Estimates for ideal, clean interfaces

| compound | functional | remark | work of separation [J/m²] |
|---|---|---|---|
| Tl(0001) on Ni2Si(100) (Co2Si structure) | ML-predicted r2SCAN+rVV10 | this method has passed no lab check, and failed one on pairs that react | 1.7 |